Estimated by a model fitted to DFT

When NbRu(101) [P4/mmm] deposited on SrPd2(100) [Fd-3m] is calculated with ML-r2SCAN+rVV10, the work of separation is 2.91 J/m².
When NbIr(110) [P4/mmm] deposited on ZrNi3(10-10) [P6_3/mmc] is calculated with ML-r2SCAN+rVV10, the work of separation is 4.79 J/m².
We ran ML-r2SCAN+rVV10 on LaCuO3(01-12) [R-3c] deposited on AuSn(10-10) [P6_3/mmc] and found that its work of separation is 2.6 J/m².
When La2O2S(01-11) [P-3m1] deposited on MgSiAs2(110) [I-42d] is calculated with ML-r2SCAN+rVV10, the work of separation is 0.76 J/m².
We ran ML-r2SCAN+rVV10 on SrO(100) [Fm-3m] deposited on Gd3NbO7(010) [Cmcm] and found that its work of separation is 0.92 J/m².
We ran ML-r2SCAN+rVV10 on WO2(111) (tugarinovite type) with a Na(110) overlayer (remark: this method has passed no lab check, and failed one on pairs that react) and found that its work of separation is 1.07 J/m².
When P4/mbm Ta3B2(100) on Cmcm YSi(111) is calculated with ML-r2SCAN+rVV10, the work of separation is 3.22 J/m².
When P-6m2 TaN(10-10) on Ibam SiSe2(110) is calculated with ML-r2SCAN+rVV10 (remark: this method failed a lab check: work of separation), the work of separation is 0.27 J/m².
We ran ML-r2SCAN+rVV10 on TiAl(001) [P4/mmm] deposited on ZrTe3(001) [P2_1/m] and found that its work of separation is 2.83 J/m².
We ran ML-r2SCAN+rVV10 on FeRh(110) [Pm-3m] deposited on SnF3(100) [Fm-3m] (remark: this method failed a lab check: work of separation) and found that its work of separation is 0.6 J/m².
We ran ML-r2SCAN+rVV10 on ZrTe(10-10) [P-6m2] deposited on PdS2(001) [Pbca] (remark: this method failed a lab check: work of separation) and found that its work of separation is 0.4 J/m².
When MoSi2(101) (molybdenum disilicide type) with a Ti(0001) overlayer is calculated with ML-r2SCAN+rVV10 (remark: this method has passed no lab check, and failed one on pairs that react), the work of separation is 4.53 J/m².
We ran ML-r2SCAN+rVV10 on ZrW2(110) [Fd-3m] deposited on Rb2Te(110) [Fm-3m] (remark: this method failed a lab check: work of separation) and found that its work of separation is 1.01 J/m².
We ran ML-r2SCAN+rVV10 on I4/mmm Ba2ZnN2(110) on P63/mmc InGaO3(0001) and found that its work of separation is 1.74 J/m².
When HfSiS(001) [P4/nmm] deposited on PbClF(001) [P4/nmm] is calculated with ML-r2SCAN+rVV10 (remark: this method failed a lab check: work of separation), the work of separation is 0.26 J/m².
When Sc(0001) on TiO2(100) (rutile structure) is calculated with ML-r2SCAN+rVV10 (remark: this method failed a lab check: a work of adhesion's change between two substrates), the work of separation is 2.62 J/m².